These calculated values have been blurred a little, so none is exact.

According to approximate HSE06, the E_bind for neutral pair from neutral constituents (positive if bound) for V(Te)–Ag(Cd) in cadmium(II) telluride equals about 1.75 eV.
Note on interstitial vanadium diffusion in 3C-carborundum (2+ charge state, unpaired electrons: 3) (remark: If the spin changes on the way, to 1 unpaired electrons, the barrier in r2SCAN could be as low as 2.49 eV; If the spin changes on the way, to 1 unpaired electrons, the barrier in HSE06 could be as low as 2.58 eV): energy barrier for three-dimensional migration with approximate r²SCAN is 2.5 eV.
Question: For C in place of N at the interface of AlN on GaN(0001) (2.85×10¹⁴ per cm²), what is the energy at the N site in the sixth atomic layer of GaN relative to the main interface site in approximate r²SCAN? Answer: about 0.01 eV.
The approximate r²SCAN functional places the interface segregation energy with respect to a bulk-like site in AlN for tellurium substituted for nitrogen at the interface of AlN grown on GaN(0001) (2.85 x 10^14 cm^-2) at -1.36 eV.
Checked the approximate HSE06 E_bind for neutral pair from neutral constituents (positive if bound) for Nb on Mo's site next to P on S's site in 2H-MoS2 (P63/mmc) and got -0.5 eV.
If you need the E_bind for neutral pair from neutral constituents (positive if bound) for N(O)–B(Mg) in magnesium monoxide, approximate HSE06 gives about 5.32 eV.
Method: approximate r²SCAN; property: interface segregation energy with respect to a bulk-like site in GaAs; structure: Sc_Ga or Sc_In at the In₀.₂₅Ga₀.₇₅As/GaAs(001) interface (1.56 x 10^14 cm^-2); value: -0.29 eV.
The short answer is that the approximate r²SCAN (VASP, relaxed, force limit: 0.01) ΔSBH for electrons for sample 3 of the Ge/amorphous Ti₀.₅₀Ge₀.₅₀ junction with Ge replaced by B at site 5 of the film (neighbour shell of 5 Ti and 3 Ge) is about -0.05 eV.
What does approximate HSE06 give for the E_bind for (Mg(Ti)-Y(Ti)) (q = +1) formed from Mg(Ti) (q = 0) + Y(Ti) (q = +1) (positive if bound) of Y(Ti)–Mg(Ti) in anatase titanium(IV) oxide (I4₁/amd) (remark: the host may rearrange around Mg_Ti–Y_Ti(+1); a lower state of Mg_Ti–Y_Ti(+1) may be missing; the host may rearrange around Y_Ti(+1))? 1.03 eV.
Within the approximate r²SCAN+rVV10 with HSE06 band edges approximation, the n-type SBH for the TaC(100)–1L-Bi₂Te₃ interface (remark: this method failed a lab check: a barrier's change between two contacts, against spectra) takes the value about -1.11 eV.
If you need the shift in band alignment of GaAs with respect to germanium for substitutional S on the Ge site at the GaAs/Ge(001) interface (1.55 x 10^14 cm^-2), approximate HSE06 gives 0.46 eV.
With the approximate HSE06 functional, the trap depth Ec − Et (3-/4-) for Mg(Si)–Mg(Si) in beta-trisilicon tetranitride (P6₃/m) (remark: Mg_Si–Mg_Si(-4) may not be converged) works out to 1.9 eV.
Estimated E_bind for neutral pair from neutral constituents (positive if bound) for Ga on Si's site next to Ga on Si's site in α-quartz SiO2 (P3221) (approximate HSE06): 0.5 eV.
Based on approximate r²SCAN+rVV10 with HSE06 band edges, the CBO (WTe₂ relative to Mo₀.₂₅W₀.₇₅Te₂) for the WTe₂/Mo₀.₂₅W₀.₇₅Te₂ vdW heterojunction is estimated at about -0.1 eV.
[approximate HSE06] The trap depth Ec − Et (+/0) for Y(Hf)–Ta(Hf) in ferroelectric orthorhombic hafnium(IV) oxide is about 6.03 eV.
For Mo migration by the interstitial mechanism in ZnO (P63mc, wurtzite, charge +3, unpaired electrons: 3) (remark: In r2SCAN a form with the displaced host atom further from the guest, or the host further rearranged, lies up to 0.2 eV below the lowest compact form), approximate r²SCAN gives the 2D migration barrier in the (0 0 1) plane as about 1.1 eV.
